Surrogate-model predictions

| Compound | Functional | Remark | Work of separation [J/m²] |
|---|---|---|---|
| cubic LiCl(100) with an orthorhombic Cd$_{2}$GeAs$_{4}$(001) overlayer | ML-estimated r²SCAN+rVV10 | - | 0.3 |
| orthorhombic BaPbO$_{3}$(100) with a tetragonal MoSi$_{2}$(101) overlayer | ML-estimated r²SCAN+rVV10 | this method failed a lab check: work of separation | 3.7 |
| hexagonal LaBr$_{3}$(10$\bar{1}$0) with an orthorhombic CaCl$_{2}$(110) overlayer | ML-estimated r²SCAN+rVV10 | - | 0.3 |
| Bi(0001) on top of rutile-type RuO$_{2}$(110) | ML-estimated r²SCAN+rVV10 | this method has passed no lab check, and failed one on pairs that react | 0.9 |
| antiperovskite Ti$_{3}$AlN(110) with a hexagonal Tc(0001) overlayer | ML-estimated r²SCAN+rVV10 | - | 4.8 |
| hexagonal La(0001) with a tetragonal Hf$_{3}$Ge$_{2}$(110) overlayer | ML-estimated r²SCAN+rVV10 | - | 3.1 |
| Pnma LaYO3(001) on P42/mnm GeO2(110) | ML-estimated r²SCAN+rVV10 | - | 2.6 |
| tetragonal MnF$_{2}$(110) with a rock-salt TbTe(100) overlayer | ML-estimated r²SCAN+rVV10 | this method failed a lab check: work of separation | 1.3 |